Read every value below as a machine-learned estimate of what the stated method would give, not as a calculation or measurement. Some random noise has been added.

For the Co interstitial at the VSi2 (CrSi2 type)/Si(110) interface (remark: an idealized interface), estimated r2SCAN gives the interfacial segregation energy (energy at the preferred interface site, taking the semiconductor interior as zero) as -2.4 eV.
Estimated r2SCAN puts the best-site segregation energy (interface minus semiconductor interior) for substitutional P on the Si site sitting between the YGe (CrB type) film and the SiGe(001) surface (remark: an idealized interface) at -2.0 eV.
Estimated r2SCAN | the Pt_i defect at the interface of Hf2Cu on Ge(001) (remark: an idealized interface) | interface segregation energy (referenced to the dopant inside the semiconductor, negative if the best interface site attracts it) | -1.7 eV
Question: For an interface between amorphous Mg0.8Al0.2O1.1 and Si(001) containing an extra Pt atom between lattice sites (remark: an idealized interface; a learned potential made the glass), what is the segregation energy (dopant energy at the best interface site minus that inside the semiconductor) in estimated r2SCAN? Answer: -0.2 eV.
If you need the segregation energy (dopant energy at the best interface site minus that inside the semiconductor) for In on a host lattice site at the interface between FeB4 and Si(110) (remark: an idealized interface), estimated r2SCAN gives -1.0 eV.
The estimated r2SCAN number for the energy of segregation (dopant at the optimal interface site minus dopant in the semiconductor) of interstitial Ru sitting between the EuSi2 (ThSi2 type) film and the Si(110) surface (remark: an idealized interface) is about -3.4 eV.
The estimated r2SCAN functional places the interfacial dopant segregation energy for one Sc atom in an interstitial position at the junction of amorphous TiZrO4 and Ge(001) (remark: an idealized interface; a learned potential made the glass) at -4.6 eV.
The estimated r2SCAN value of the energy of segregation (dopant at the optimal interface site minus dopant in the semiconductor) for the YGa6/Ge(001) interface with an extra Pd atom between lattice sites (remark: an idealized interface) is about -1.9 eV.
Estimated r2SCAN predicts the segregation energy (dopant energy at the best interface site minus that inside the semiconductor) for one C atom in an interstitial position at the boundary between Si(001) and a film of Ga (remark: an idealized interface) to be -1.61 eV.
Estimated r2SCAN puts the segregation energy (final minus initial energy as the dopant leaves the semiconductor interior for the best interface site) for the ZrGe2/Ge(001) heterointerface hosting interstitial N (remark: an idealized interface) at -3.5 eV.
Estimated r2SCAN predicts the segregation energy (dopant energy at the best interface site minus that inside the semiconductor) for the Ru interstitial in the interfacial region of Re/SiGe(110) (remark: an idealized interface) to be -2.4 eV.
Method: estimated r2SCAN; property: energy of segregation (dopant at the optimal interface site minus dopant in the semiconductor); structure: Si on the Ge sublattice at the interface of Ge(001) with an overlayer of Mo3Ge (remark: an idealized interface); value: about -0.7 eV.
The predicted segregation energy (final minus initial energy as the dopant leaves the semiconductor interior for the best interface site) for a single Cu interstitial placed at the La-on-Ge(110) interface (remark: an idealized interface), using estimated r2SCAN, is -2.3 eV.
According to estimated r2SCAN, the best-site segregation energy (interface minus semiconductor interior) for Hf2Au (relaxed from COD 1510176) on Si(110) with the Cl_i defect at the interface (remark: an idealized interface) equals about -4.2 eV.
In the estimated r2SCAN description of the N-on-Si substitution where amorphous Sc0.8Y0.2O1.5 meets Si(001) (remark: an idealized interface; a learned potential made the glass), the segregation energy (energy change on moving the dopant from inside the semiconductor to its most stable interface site) is about -1.27 eV.
For Y5Si3 on Ge(001) with a single B atom replacing Ge at the interface (remark: an idealized interface), the interfacial dopant segregation energy expected from estimated r2SCAN is -0.41 eV.
Checked the estimated r2SCAN segregation energy (negative when the best interface site is more stable than a site inside the semiconductor) for interstitial Hf at the interface of Ta2B on Si(111) (remark: an idealized interface) and got about -3.1 eV.
